Predictions of a model fitted to DFT for materials that may not exist (not calculations):

| Formula | Functional | d_min (film–substrate) [Å] |
|---|---|---|
| MgCl2(0001)/InP(111)A, lattice match 2 | ML-r2SCAN+rVV10 | 3.4 |
| Li(100)/La2Si2O7(011) | ML-r2SCAN+rVV10 | 1.9 |
| SiTe2(0001)/hexagonal GaN(11-20) | ML-r2SCAN+rVV10 | 2.8 |
| Li(100)/CrN(100) | ML-r2SCAN+rVV10 | 2.0 |
| Nb2O5(100)/TbTe(100), lattice match 2 | ML-r2SCAN+rVV10 | 2.2 |
| La2SiO5(010)/trigonal GeO2(10-10), lattice match 2 | ML-r2SCAN+rVV10 | 1.8 |
| P21/c Ba2Bi2O5(100) on P42/mnm SnO2(110) | ML-r2SCAN+rVV10 | 2.0 |
| BaNiO3(11-20)/Sr3GeO(010) | ML-r2SCAN+rVV10 | 2.2 |
| Pt(111)/SiSe2(010) | ML-r2SCAN+rVV10 | 2.4 |
| I41/amd WB(001) on Pm-3m YbIn(100) | ML-r2SCAN+rVV10 | 2.4 |
| C2/m Pt3Si(11-1) on F-43m SiC(110) | ML-r2SCAN+rVV10 | 1.9 |
| In(001)/SnO2(110) | ML-r2SCAN+rVV10 | 2.2 |
| P4/mmm MnAl(201) on F-43m CdS(100) | ML-r2SCAN+rVV10 | 2.3 |
| GaPO4(10-12)/Te3SeO8(001) | ML-r2SCAN+rVV10 | 1.9 |
| Cu2GeS3(010)/HgCdO2(100) | ML-r2SCAN+rVV10 | 1.8 |
| V2B3(010)/Sb2Se3(100) | ML-r2SCAN+rVV10 | 2.3 |
| Pbcn Mo2C(111) on P4/nmm ZrSiS(001) | ML-r2SCAN+rVV10 | 2.4 |
| NiB(110)/MoO3(100) | ML-r2SCAN+rVV10 | 1.7 |
| CaAgAs(10-10)/cubic CdSe(111)A | ML-r2SCAN+rVV10 | 2.6 |
| P-6m2 WC(11-20) on Cm ScAl3N4(010) [wurtzite (11-20)] | ML-r2SCAN+rVV10 | 1.9 |
| TaRu(101)/Xe(111) | ML-r2SCAN+rVV10 | 3.6 |
| ZrAl3(101)/YAlO3(100) | ML-r2SCAN+rVV10 | 1.9 |
| ZrN(100)/V2GaC(0001) | ML-r2SCAN+rVV10 | 2.2 |
| PtIn2(111)/MoB2(10-14) | ML-r2SCAN+rVV10 | 2.3 |